HfTiSe4 [P2/m]; ML-HSE06+D3; estimated Eg: 0.32 eV
VTiP2H8F11 [P-1]; ML-DFT-HSE06; estimated Eg: 2.98 eV
ordered Cs0.5K1.5MgSn [Pm]; ML-DFT-HSE06; estimated Eg: 0.39 eV
CrZn12S13 [R3]; ML-DFT-HSE06; estimated Eg: 1.82 eV
Sr3PtRhO6 [C2/c]; ML-DFT-HSE06; estimated Eg: 2.03 eV
C8H8N6O3 [P-1]; ML-G0W0 with spin-orbit coupling; estimated Eg: 4.93 eV
PaRbCs2F8 [I-4m2]; ML-DFT-HSE06; estimated Eg: 6.78 eV
WY2O5 [I4/m]; ML-DFT-HSE06; estimated Eg: 1.42 eV
Ca(HF2)2 [Cccm]; ML-DFT-HSE06; estimated Eg: 10.00 eV
C12H12BN8Tl [P-1]; ML-DFT-HSE06; estimated Eg: 5.29 eV
TlNa3SnTe4 [P-43m]; ML-DFT-HSE06; estimated Eg: 1.59 eV
Pt4Sn4Ga4Sc3Th [P1]; ML-DFT-HSE06; estimated Eg: 0.09 eV